Learned estimates of DFT results for possibly hypothetical materials (not calculations):

With ML-r²SCAN, we obtain for a-B-Fe-P-Ta (9 at.% Fe, 7 at.% P and 7 at.% Ta, balance B) (remark: a learned potential made the glass) a formation energy of -0.02 eV/atom. Calculations on amorphous La59Si19Hf12In10 oxide with ML-r²SCAN+rVV10 (remark: a learned potential made the glass) yield a formation energy of -3.46 eV/atom. Calculations on a-Se-Sb-Ta (16 at.% Sb and 2 at.% Ta, balance Se) with ML-r²SCAN+rVV10 (remark: a learned potential made the glass) yield a formation energy of -0.04 eV/atom. Calculations on amorphous Ta-Cu alloy (12 at.% Cu, balance Ta) with ML-r²SCAN (remark: a learned potential made the glass) yield a formation energy of 0.20 eV/atom. With ML-r²SCAN, we obtain for amorphous Fe-Si-Al alloy (18 at.% Si and 8 at.% Al, balance Fe) (remark: a learned potential made the glass) a formation energy of -0.08 eV/atom. Calculations on amorphous Co-B-P alloy (22 at.% B and 13 at.% P, balance Co) with ML-r²SCAN (remark: a learned potential made the glass) yield a formation energy of -0.10 eV/atom. With ML-r²SCAN+rVV10, we obtain for amorphous zinc titanium indium oxide (Ti/(Zn+Ti+In) = 0.38, In/(Zn+Ti+In) = 0.12) (remark: a learned potential made the glass) a formation energy of -2.42 eV/atom. With ML-r²SCAN+rVV10, we obtain for amorphous indium bismuth zirconium oxide (Bi/(In+Bi+Zr) = 0.28, Zr/(In+Bi+Zr) = 0.07) (remark: a learned potential made the glass) a formation energy of -1.84 eV/atom. With ML-r²SCAN+rVV10, we obtain for amorphous Nb32Se37Te31 (remark: a learned potential made the glass) a formation energy of -0.50 eV/atom. With ML-r²SCAN+rVV10, we obtain for amorphous yttrium phosphorus oxide (Y<sub>0.9</sub>P<sub>0.1</sub>O<sub>1.6</sub>) (remark: a learned potential made the glass) a formation energy of -3.73 eV/atom. Calculations on amorphous tantalum aluminum zirconium oxide (Al/(Ta+Al+Zr) = 0.45, Zr/(Ta+Al+Zr) = 0.08) with ML-r²SCAN+rVV10 (remark: a learned potential made the glass) yield a formation energy of -3.14 eV/atom. Calculations on amorphous tin barium hafnium oxide (Ba/(Sn+Ba+Hf) = 0.38, Hf/(Sn+Ba+Hf) = 0.08) with ML-r²SCAN+rVV10 (remark: a learned potential made the glass) yield a formation energy of -2.38 eV/atom.